Estimates from a network trained on simulations for possibly hypothetical materials

- La2Ni17(11-20) [R-3m]: ML-DFT-r2SCAN NH3 adsorption energy (r2SCAN) -1.06 eV
- MgS0.75Se0.125Te0.125/ZnSe heterojunction, strained to Si0.25Ge0.75 (001): ML-HSE06+SOC (remark: this method failed a lab check) band offset VBM(MgS0.75Se0.125Te0.125) − VBM(ZnSe) -0.50 eV